Surrogate-model predictions

monoclinic hafnium oxide, niobium-niobium pair (Nb(Hf)–Nb(Hf)) by ML-hybrid DFT (HSE06) (remark: shallow levels aren't counted) → transition level below conduction band (0/-1) 1.24 eV